Machine-learning estimates, not calculations

[ML-estimated r²SCAN+rVV10] monoclinic NdS2 (010)/cubic ZnAl2O4 (100) junction: ideal work of separation (W_sep) = 1.8 J/m²
[ML-estimated r²SCAN+rVV10] cubic TiRu (110)/orthorhombic TaB (010) junction: ideal work of separation (W_sep) = 5.3 J/m²
[ML-estimated r²SCAN+rVV10] Al(111) on CeO2(110) (fluorite structure) (remark: this method failed a lab check: a work of adhesion's change between two substrates): separation work = 1.9 J/m²
[ML-estimated r²SCAN+rVV10] R-3m PdCoO2(01-15) on Fm-3m K2PtCl6(100) (remark: this method failed a lab check: work of separation): ideal work of separation (W_sep) = 0.8 J/m²